compound & symmetry & system & theory & remark & result \\
\hline
MoZrO$_{4}$ & No. 141 & point defect S$_{\mathrm{i}}$ & an ML model of the study of a defect (r2SCAN, against HSE06's band edges) & further charges may be stable & defect's formation energy in mid-gap, under the growth that favours it 6.00 eV \\
Ga$_{2}$RaO$_{4}$ & No. 182 & point defect Br$_{\mathrm{O}}$, at the chemical potential limit most favorable to the defect & ML-r2SCAN with HSE06 band edges & further charges may be stable & formation energy with Fermi level in mid gap 1.02 eV \\
In$_{2}$ZnAg$_{2}$S$_{5}$ & No. 8 & point defect Pd$_{\mathrm{Ag}}$, at the chemical potential limit most favorable to the defect & ML-r2SCAN with HSE06 band edges & further charges may be stable & formation energy with Fermi level in mid gap 1.00 eV \\
Cu2MgRh4S8 & R-3m & Mg vacancy, in the growth that favours it most & ML-r2SCAN with HSE06 band edges & further charges may be stable & formation energy with Fermi level in mid gap 0.90 eV \\
ZrO$_{7}$N$_{2}$ & No. 62 & point defect v$_{\mathrm{O}}$, at the chemical potential limit most favorable to the defect & ML-r2SCAN with HSE06 band edges & further charges may be stable & formation energy with Fermi level in mid gap 1.24 eV \\
Mg$_{6}$GeO$_{8}$ & No. 225 & point defect N$_{\mathrm{O}}$, at the chemical potential limit most favorable to the defect & ML-r2SCAN with HSE06 band edges & further charges may be stable & formation energy with Fermi level in mid gap 3.34 eV \\
NbAgRb$_{2}$Se$_{4}$ & No. 70 & point defect Co$_{\mathrm{i}}$ & an ML model of the study of a defect (r2SCAN+rVV10, against HSE06's band edges) & further charges may be stable & defect's formation energy in mid-gap, under the growth that favours it 1.88 eV \\
Ba$_{2}$CaB$_{2}$O$_{6}$ & No. 166 & point defect v$_{\mathrm{Ba}}$, at the chemical potential limit most favorable to the defect & ML-r2SCAN with HSE06 band edges & further charges may be stable & formation energy with Fermi level in mid gap -0.71 eV \\